Estimates from a network trained on simulations for possibly hypothetical materials.

According to ML-r²SCAN+rVV10, hexagonal CsRbYb6S8 (space group P63/mmc) has a bare plasma frequency ωpl of 0.70 eV.
According to ML-r2SCAN meta-GGA, tetragonal CoIn8 (space group P4/nbm) has a bare plasma frequency ωpl of 4.99 eV.
According to ML-r2SCAN meta-GGA, tetragonal TiTa2Cr (space group P4/mmm) has a bare plasma frequency ωpl of 5.28 eV.
According to ML-r2SCAN meta-GGA, Ba2Al2Zn5Co2Au3 (space group P-6m2) has a bare plasma frequency ωpl of 2.87 eV.
According to ML-r2SCAN meta-GGA, tetragonal Gd2MnCuC (space group P4/mmm) has a bare plasma frequency ωpl of 2.94 eV.
At the ML-r2SCAN meta-GGA level, orthorhombic RuCaGaSb (space group Pmmm) shows a bare plasma frequency ωpl of 4.68 eV.
At the ML-r2SCAN meta-GGA level, orthorhombic CrSn2Se4 (space group Pbam) shows a bare plasma frequency ωpl of 1.95 eV.
At the ML-r2SCAN meta-GGA level, orthorhombic NiZn5Al2 (space group Pbam) shows a bare plasma frequency ωpl of 6.93 eV.
According to ML-r²SCAN+rVV10, trigonal ZrNbS4 (space group P-3m1) has a bare plasma frequency ωpl of 2.92 eV.
According to ML-r2SCAN meta-GGA, trigonal Mg8AgBi2Pd4 (space group P3m1) has a bare plasma frequency ωpl of 4.39 eV.
At the ML-r²SCAN+rVV10, from the Fermi surface level, monoclinic Rh5Bi8 (space group P2/m) shows an average Drude plasma frequency of 3.31 eV.
According to ML-r²SCAN, from the Fermi surface, cubic MgAuSb (space group F-43m) has an average Drude plasma frequency of 2.65 eV.